A fitted model's guesses for materials that may not exist

| Compound | Space group | System | Functional | Remark | Result |
|---|---|---|---|---|---|
| CsKNa2Li12Si4O16 | I4/m | - | ML-r²SCAN | - | effective mass (holes) 4.9 m0 |
| monoclinic CsGaSi3P4 | P2_1/m, no. 11 | - | ML-r²SCAN | - | incompressibility 33.9 GPa |
| 6H-SiC(000-1)–Ca interface | - | - | ML-r2SCAN with HSE06 band edges | this method failed a lab check | Schottky barrier to the conduction band 2.35 eV |
| Au(110)/KLaTe2(0001) Schottky contact, fit 3 | - | - | ML-r2SCAN+rVV10 with HSE06 band edges | this method failed a lab check | Schottky barrier to the conduction band 1.91 eV |
| orthorhombic Sc6Ni2Al | Immm, no. 71 | (001) surface | ML-r2SCAN+rVV10 | - | specific surface energy 1.60 J/m2 |
| K3V2AsO8 | P1 | - | ML-r²SCAN | - | incompressibility 29.6 GPa |
| Ag0.5K0.5NbO3–Na0.5K0.5SbO3 heterointerface on K0.5Ag0.5NbO3(001) | - | - | an ML model of a dielectric-dependent hybrid with spin–orbit coupling | this method failed a lab check | barrier height for holes going from K0.5Ag0.5NbO3 to K0.5Na0.5SbO3 0.81 eV |
| orthorhombic La2CrN4 | Pnma, no. 62 | - | ML-r²SCAN | - | electron band mass 1.51 m0 |
| ZnInGaOx glass (Zn:In:Ga = 47:33:20) | - | - | ML-r2SCAN+rVV10 | a learned potential made the glass | Young's modulus 100 GPa |
| orthorhombic CaAgAsS4 | Cmcm, no. 63 | (010) surface, from the bulk band edges | ML-r²SCAN | - | valence band maximum below the vacuum level 6.19 eV |
| hexagonal Cu3Cd2Ga | P6_3/mmc, no. 194 | (10-13) surface | an ML model of the study of adsorption in HSE06 (starting from r2SCAN's structures) | - | ΔE_H* (HSE06) -0.16 eV |
| CH10Cl3MnNO2 | P21/c | (011) surface, from the bulk band edges | ML-r2SCAN+U | - | valence band maximum below the vacuum level 6.33 eV |
| orthorhombic ZnAlCrO4 | Imma, no. 74 | - | ML-r2SCAN+U | - | estimated band gap 3.52 eV |
| Pb0.5Ba0.5TiO3–KSb0.5Ta0.5O3 heterointerface on YScO3(001) | - | - | an ML model of a dielectric-dependent hybrid with spin–orbit coupling | this method failed a lab check | barrier height for electrons going from Ba0.5Pb0.5TiO3 to KTa0.5Sb0.5O3 1.21 eV |
| Ti3InN(111)/TiCoSb(110) Schottky contact | - | - | ML-r2SCAN+rVV10 with HSE06 band edges | this method failed a lab check | Schottky barrier to the conduction band 0.51 eV |
| cubic HfRuPdZn | F-43m, no. 216 | - | ML-r²SCAN | - | incompressibility 191 GPa |
| La2O2S(0001) on top of Bi2Sn2O7(110) | - | - | ML-r2SCAN+rVV10 | this method failed a lab check | interface separation energy 0.89 J/m2 |
| amorphous Al66Si23La11 oxide | - | - | an ML model of a learned potential | - | mass density (ρ) 3.23 g/cm^3 |
| tetragonal ZnGa5P | P4/mmm, no. 123 | - | ML-r²SCAN | - | estimated band gap 0.00 eV |
| hexagonal YFe3CoB | P6/mmm, no. 191 | (11-20) surface | ML-r²SCAN | - | electron work function 3.75 eV |
| cubic Rb3AsS3 | P2_13, no. 198 | - | ML-r²SCAN | - | average linear thermal expansion coefficient at 300 K 30.7 ×10⁻⁶ K⁻¹ |
| monoclinic TiTa3C | P2_1/m, no. 11 | - | ML-r²SCAN | - | incompressibility 209 GPa |
| tetragonal GaSi3C3N | I4_122, no. 98 | - | ML-r²SCAN | without LO-TO splitting | highest-frequency Γ mode without LO–TO splitting 950 cm-1 |
| orthorhombic GaAlP2 | Pmn2_1, no. 31 | (110) surface | ML-r2SCAN+rVV10 | - | specific surface energy 1.04 J/m2 |
| orthorhombic Li2SnO5 | Cmcm, no. 63 | - | ML-PBE0 | - | static ε_r 9.4 |
| tetragonal CuIn3P2Te2 | P-4m2, no. 115 | - | ML-r2SCAN and r2SCAN+rVV10 | - | static ε_r 13.7 |
| Hf5In2B8 | P-6m2 | - | ML-r²SCAN | - | ΔE_f -0.89 eV atom⁻¹ |
| orthorhombic Al4SnSiAs4 | Pmn2_1, no. 31 | - | ML-HSE06 | - | estimated band gap 1.52 eV |
| tetragonal Cs3PtO4 | I4/mmm, no. 139 | Pt and Cs on each other's sites, charge: 0 | ML-r²SCAN | - | antisite pair formation energy (nearby sites) 3.56 eV |
| rhombohedral Sr3Sm4O9 | R3, no. 146 | (11-20) surface, from the bulk band edges | ML-r²SCAN | 4f levels left out | valence band maximum below the vacuum level 4.03 eV |
| SbIrS | P21/c | neutral Sb vacancy, Sb-rich | ML-r2SCAN+rVV10 | - | formation enthalpy 4.64 eV |
| orthorhombic Ba2CaPd3S6 | Fmmm, no. 69 | (001) surface, from the bulk band edges | ML-r²SCAN | - | valence band maximum below the vacuum level 3.53 eV |